Estimates, from a fitted model

Table. ML-estimated bulk modulus [GPa].
Ca2SnC | 51
Ca0.88Fe0.12O | 121
V0.78Ta0.22 | 177
Pd1.75Zn0.25O | 170
AlVMo | 185
Zr1.4Ni2Sn1.6 | 138
N2In | 165
V0.48Mo0.52 (Im-3m) | 219
Ti8N7 | 275
MgBi2S4 (Fd-3m) | 48.5
LaGe2Rh | 108
SrZr2NiO6 | 159
Ge0.98Fe0.02O1.984H0.019 | 95
Ni2O7Os2 | 207
NiS3F20 | 10.9
Zr6N5 | 216
Ba0.05Sr0.95ClF | 53
MgTi2C | 112
CaTi0.3Si1.7S5 | 43.8
BaNi2As1.86P0.14 | 66
Al2Ag | 100
Cs4O3 | 22.8
RbLi3SiO4 | 62
CaBrCl | 21.2
KBi3O5 | 32.3
Na0.98Ag0.02ZnF3 | 69
Sc4TlZn2F17 | 70
Rb2Se2Zn | 22.4
B6Rh | 226
Ta1.95Nb0.05H0.94 | 208
CeFeMo | 104
Ba0.6Sr0.4ZrV2O8 | 61